Q: What does ML-RPBE give for LaNiO(1 0 2) (P4/nmm, #129)?
A: The adsorption energy of H by RPBE is -0.48 eV.

Q: What does an ML model of the study of adsorption in HSE06+D4 (starting from r2SCAN's structures) give for AlCTaZr(20-21) (P6_3mc, #186)?
A: The adsorption energy of CO by HSE06+D4 is -2.63 eV.

Task: estimate the ML model of the study of adsorption in HSE06+D4 (starting from r2SCAN's structures) result for the (1 1 1) facet of barium silicide (BaSi2) (Fd-3m, #227).
Answer: adsorption energy of H2O by HSE06+D4 -0.76 eV

Q: What does ML-r2SCAN give for BaCd11(1 1 -1) (P2_1/c, #14)?
A: The adsorption energy of NH3 by r2SCAN is -0.73 eV.